Machine-learning estimates for materials that may not exist.

[ML-r2SCAN with HSE06's shift] amorphous Ge38Sb21Te28S13 (remark: a learned potential made the glass; this method failed a lab check): estimated Tauc gap = 0.40 eV
[ML-r²SCAN] Mn4CoIr (P4/mmm): formation energy = -0.25 eV/atom
[ML-r2SCAN+rVV10 with HSE06 band edges] P42/mnm SnO2(100) on F-43m InP(110): valence offset (film less substrate) = -2.53 eV
[ML-HSE06 with spin-orbit coupling where it matters, over all directions] C9H10O3 (No. 4): mean electron effective mass = 5.3 m_e
[ML-r2SCAN+rVV10 with HSE06 band edges] ML PtS2 in contact with Rh(100) (remark: this method failed a lab check): electron barrier = 1.27 eV
[ML-r2SCAN+rVV10] C7GeTe2N2 (Cc): formation energy = 0.23 eV/atom
[ML-r²SCAN] (100) N6Si3Y2 surface (No. 12), from the bulk band edges: ionization energy = 4.51 eV
[ML-r2SCAN+rVV10 with HSE06 band edges] BaP2Zn2 (No. 164), native barium interstitial (remark: further charges may be stable): transition level above valence band (+1/0) = 1.00 eV